In place of calculations or measurements, all entries below give a machine-learned model's estimate of what the named method would yield. Some random noise has been added.

In ML-r2SCAN, the segregation energy per atom (most stable interface position minus a position inside the semiconductor) associated with Mg on a host lattice site located at the Ge(110)/ZrGe2 boundary (remark: an idealized interface) is about -1.5 eV.
Question: For the Mn_i defect at the interface that Si(001) forms with ScGe (remark: an idealized interface), what is the interface segregation energy (lowest-energy interface site minus semiconductor bulk site) in ML-r2SCAN? Answer: about -1.5 eV.
For θ-Al2O3 containing Mo at an interstitial site and the Zr interstitial as nearest neighbours, the pair binding energy (neutral charge states, negative if unbound) at the ML-HSE06 level of theory is about 1.39 eV.
This section concerns an extra Ti atom between lattice sites sitting between the Er3Si5 film and the Ge(110) surface (remark: an idealized interface), whose segregation energy (minimum dopant energy over interface sites minus its energy within the semiconductor) in ML-r2SCAN is -3.14 eV.
Note that the ML-HSE06 pair binding energy (neutral charge states, negative if unbound) for Fe at a site normally held by Si adjacent to an interstitial S atom in SiGe is about 0.7 eV.
Result for the defect in silicon made by adding an interstitial Na atom to a vacancy with three Mg on neighbouring lattice sites (remark: all defects neutral), ML-HSE06 level, interstitial-to-cluster binding energy: 1.79 eV.
In the ML-r2SCAN description of Pt at an interstitial site at the Sc3Si5/Si(001) interface (remark: an idealized interface), the bulk-to-interface transfer energy (dopant energy at the best interface site minus that in the semiconductor) is -2.9 eV.
For Y(0001) on rock salt-type MgO(001) with 6.8 atoms/nm² of S where the two meet (remark: not checked against measurements), the ML-r2SCAN work of separation after relaxation is 0.34 J/m².
If ML-r2SCAN is used for an interface between ZrIr2 and Si(001) containing the Sc interstitial (remark: an idealized interface), the resulting best-site segregation energy (interface minus semiconductor interior) is -2.2 eV.
In this work, the relaxed work of adhesion for Cu(111) bonded to YB6(111) (calcium hexaboride structure) with 12.7 atoms/nm² of C in between (remark: not checked against measurements) at the ML-r2SCAN level is about 1.3 J/m².
Result for monolayer MoTe2 containing an empty Te lattice site and the Cr adatom as nearest neighbours, ML-HSE06 level, complex binding energy (sum of the two neutral formation energies minus that of the neutral pair): about 0.7 eV.
According to ML-HSE06, the pairing energy (isolated neutral defects minus neutral pair, positive if bound) for Zr at a site normally held by Si directly beside the Mn-on-Si substitution in SiGe (F-43m) equals about 0.47 eV.
Checked the ML-r2SCAN energy of segregation (dopant at the optimal interface site minus dopant in the semiconductor) for substitutional Se on the Si site at the plane of contact between NiGe and Si(111) (remark: an idealized interface) and got -1.4 eV.
Within the ML-HSE06 approximation, the binding energy (cost of moving the two defects far apart, all species neutral) for Y2O3 with the B_i defect sitting right next to P at a site normally held by Y takes the value 3.6 eV.
Applied to the Sn(100)/Ta2O5(100) (B-type pentoxide structure) interface after the addition of B at 13.1 atoms per nm² (remark: this method failed a lab check: a work of adhesion's change between two substrates), ML-r2SCAN+rVV10 gives the work of separation (relaxed separated slabs minus the joined interface, per unit area, with the impurity on its preferred side) as 0.87 J/m².
